{"formula": "Cu2Sr3Ge4", "sg": "C2/m", "xc": "ML-r²SCAN", "Im ε_inter at ħω = 3 eV": 10.6}
{"formula": "RuMgSr2", "sg": "Pnma", "xc": "ML-r²SCAN", "Im ε_inter at ħω = 3 eV": 8.0}
{"formula": "Pt3TiLa2Si4", "sg": "P-4m2", "xc": "ML-r²SCAN", "Im ε_inter at ħω = 3 eV": 11.3}
{"formula": "ordered Hf1.5Zr1.5FeCuPd7", "sg": "Fmmm", "xc": "ML-r²SCAN", "Im ε_inter at ħω = 3 eV": 18.7}
{"formula": "AlPdAu2", "sg": "Fmmm", "xc": "ML-r²SCAN", "Im ε_inter at ħω = 3 eV": 10.7}
{"formula": "Ti5Si", "sg": "P-62m", "xc": "ML-r²SCAN", "Im ε_inter at ħω = 3 eV": 17.3}
{"formula": "Bi2V3LiSb6", "sg": "P2/m", "xc": "ML-r2SCAN+rVV10", "Im ε_inter at ħω = 3 eV": 19.9}
{"formula": "GaPtLa", "sg": "C2/m", "xc": "ML-r²SCAN", "Im ε_inter at ħω = 3 eV": 11.0}
{"formula": "SrIrY2", "sg": "P2_1/m", "xc": "ML-r²SCAN", "Im ε_inter at ħω = 3 eV": 9.2}
{"formula": "Ca2Pd3", "sg": "Cmcm", "xc": "ML-r²SCAN", "Im ε_inter at ħω = 3 eV": 9.7}
{"formula": "Mn3V13Ge7C6", "sg": "Pnnm", "xc": "ML-r²SCAN", "Im ε_inter at ħω = 3 eV": 14.7}
{"formula": "Au4Bi3Ge", "sg": "R-3m", "xc": "ML-r²SCAN", "Im ε_inter at ħω = 3 eV": 9.0}
{"formula": "Pt2Pd3TiZrHf", "sg": "P4/mmm", "xc": "ML-r²SCAN", "Im ε_inter at ħω = 3 eV": 16.8}
{"formula": "AuThCaGe", "sg": "P2/c", "xc": "ML-r²SCAN", "Im ε_inter at ħω = 3 eV": 11.1}
{"formula": "SnNi2GdP", "sg": "I4mm", "xc": "ML-r²SCAN", "Im ε_inter at ħω = 3 eV": 11.1}
{"formula": "Ta4CN3", "sg": "Pm-3m", "xc": "ML-r²SCAN", "Im ε_inter at ħω = 3 eV": 2.84}